Estimates for ideal, clean interfaces

crystal	method	remark	result
I4<sub>1</sub>/amd YSi<sub>2</sub>(103)/Fm-3m Pt(110) junction	ML-predicted r²SCAN+rVV10	-	work of interfacial separation 4.53 J/m^2
shcherbinaite-type V<sub>2</sub>O<sub>5</sub>(001) with an AgMg(110) overlayer	ML-predicted r²SCAN+rVV10	this method failed a lab check: a work of adhesion's change between two substrates	work of separation (WoS) 2.02 J/m^2
P-6m2 WC(11-20)/I-42d CuInS<sub>2</sub>(101) junction	ML-predicted r²SCAN+rVV10	this method failed a lab check: work of separation	work of interfacial separation 2.33 J/m^2
Pnma ZrGe(001) on I4/mmm MoSi2(110)	ML-predicted r²SCAN+rVV10	-	work of interfacial separation 2.73 J/m^2
Pm-3m NdCd(100)/Fm-3m TaC(100) junction	ML-predicted r²SCAN+rVV10	-	work of interfacial separation 2.19 J/m^2
P6/mmm TiB<sub>2</sub>(10-12)/Pm-3m LaCd(100) junction	ML-predicted r²SCAN+rVV10	-	work of interfacial separation 2.99 J/m^2
C2/m Ni<sub>3</sub>Sn<sub>4</sub>(001)/Pnnm CuSe<sub>2</sub>(001) junction	ML-predicted r²SCAN+rVV10	-	work of interfacial separation 1.37 J/m^2
Fd-3m NdMg<sub>2</sub>(111)/Pmc2<sub>1</sub> AlGaN<sub>2</sub>(110) [wurtzite (10-10)] junction	ML-predicted r²SCAN+rVV10	this method failed a lab check: work of separation	work of interfacial separation 2.62 J/m^2